Machine-learning estimates, not calculations

ML-HSE06 gives a pair made of a Mn-on-In substitution and the H interstitial in bixbyite indium sesquioxide a binding energy (positive if they attract) (Fermi level at mid-gap) of 0.07 eV.
ML-estimated HSE06 predicts that a pair made of a La-on-Zr substitution and a Zn-on-Hf substitution in monoclinic ordered Hf0.5Zr0.5O2 (Pc, #7) (alloy in an ordered configuration) has a binding energy (positive if they attract) (La_Zr(0) + Zn_Hf(0) → La_Zr–Zn_Hf(0)) of 1.23 eV.
ML-HSE06 gives a pair made of an As-on-O substitution and a Ba-on-Zr substitution in monoclinic zirconium oxide a binding energy (positive if they attract) (As_O(+5) + Ba_Zr(0) → As_O–Ba_Zr(+5)) of 3.02 eV.
surrogate HSE06 gives a pair made of a Si vacancy and the Cu interstitial in α-quartz silicon dioxide a binding energy (positive if they attract) (between neutral defects) of 6.6 eV.
surrogate HSE06 gives a pair made of a B-on-Hf substitution and a Zr-on-Hf substitution in monoclinic hafnium dioxide (P21/c, #14) a binding energy (positive if they attract) (Fermi level at the conduction band's bottom) of 0.02 eV.
ML-predicted HSE06 predicts that a pair made of an Ag-on-Al substitution and a Si-on-Al substitution in AlN (aluminium nitride) has a binding energy (positive if they attract) (Ag_Al(-1) + Si_Al(+1) → Ag_Al–Si_Al(0)) of 0.78 eV.
ML-estimated HSE06 gives a pair made of an As-on-O substitution and a Hf-on-Al substitution in theta-aluminium oxide a binding energy (positive if they attract) (As_O(+3) + Hf_Al(+1) → As_O–Hf_Al(+4)) of -1.31 eV.
estimated HSE06 gives a pair made of a Fe-on-In substitution and an O vacancy in monoclinic InGaZnO4 (indium gallium zinc oxide) (P2/m, #10) (alloy in an ordered configuration) a binding energy (positive if they attract) (between neutral defects) of 0.67 eV.
ML-HSE06 predicts that a pair made of a Sc-on-Ge substitution and a Zn-on-Ge substitution in zinc-blende Si0.5Ge0.5 (alloy in an ordered configuration) has a binding energy (positive if they attract) (Sc_Ge(-1) + Zn_Ge(-2) → Sc_Ge–Zn_Ge(-3)) of -0.59 eV.
ML-HSE06 gives Ag on Ga's site next to Be on Ga's site in wurtzite GaN (P63mc) a binding energy (positive if they attract) (Ag_Ga(0) + Be_Ga(-1) → Ag_Ga–Be_Ga(-1)) of 0.38 eV.
ML-HSE06 predicts that Ag on Si's site next to N on Si's site in diamond cubic Si (Fd-3m) has a binding energy (positive if they attract) (Ag_Si(0) + N_Si(+1) → Ag_Si–N_Si(+1)) of 1.61 eV.
ML-estimated HSE06 predicts that a pair made of a Ga interstitial and the vanadium interstitial in β-gallia (C2/m, #12) has a binding energy (positive if they attract) (Ga_i(+2) + vanadium_i(+1) → Ga_i–vanadium_i(+3)) of 0.31 eV.
surrogate HSE06 gives a pair made of a C-on-N substitution and a Mg-on-B substitution in c-boron nitride a binding energy (positive if they attract) (C_N(+1) + Mg_B(+1) → C_N–Mg_B(+2)) of 1.57 eV.
ML-predicted HSE06 predicts that a pair made of a P-on-C substitution and a S-on-Si substitution in 4H-carborundum (P63mc, #186) has a binding energy (positive if they attract) (Fermi level at mid-gap) of -0.13 eV.
surrogate HSE06 predicts that a pair made of O at a substitutional site and the C interstitial in Ge (germanium) has a binding energy (positive if they attract) (O_Ge(0) + C_i(0) → O_Ge–C_i(0)) of 2.61 eV.
ML-HSE06 predicts that a pair made of a Na-on-Ge substitution and the vanadium interstitial in hexagonal germanium oxide has a binding energy (positive if they attract) (between neutral defects) of 7.59 eV.